# Machine-learning estimates

Calculations on the (112) surface of Zr₂BMoN₂ in P4/mmm, #123 with ML-r2SCAN yield a work function Φ of 3.2 eV.

With ML-r2SCAN, we obtain for the (010) surface of Nb₅Al in Cmmm, #65 a work function Φ of 4.5 eV.

With ML-r2SCAN+rVV10, we obtain for the (010) surface of Ba₂AuTeSe₅ in Cmc2₁, #36 a work function Φ of 5.0 eV.

With ML-r2SCAN, we obtain for the (21-30) surface of Ca3Sn in P63/m a work function Φ of 2.6 eV.

Calculations on the (041) surface of Ta₅Nb₂W in Pbam, #55 with ML-r2SCAN yield a work function Φ of 4.7 eV.

Calculations on the (001) surface of InSn₂Bi in I4/mmm, #139 with ML-r2SCAN+rVV10 yield a work function Φ of 4.2 eV.

Calculations on the (121) surface of Fe₄Pd in I4/m, #87 with ML-r2SCAN yield a work function Φ of 4.7 eV.

With ML-r2SCAN, we obtain for the (113) surface of TlAg₉Pd₂₁Pt₃W₂ in P4/mmm, #123 a work function Φ of 4.9 eV.

With ML-r2SCAN, we obtain for the (010) surface of Np5GeS4 in Immm a work function Φ of 2.7 eV.

Calculations on the (210) surface of Ni₂Sn in Pnma, #62 with ML-r2SCAN+rVV10 yield a work function Φ of 4.7 eV.

Calculations on the (110) surface of BaTiSe₂S in P4/mmm, #123 with ML-r2SCAN yield a work function Φ of 5.2 eV.

Calculations on the (001) surface of Th₃C₄Sb in I4̄2m, #121 with ML-r2SCAN yield a work function Φ of 3.8 eV.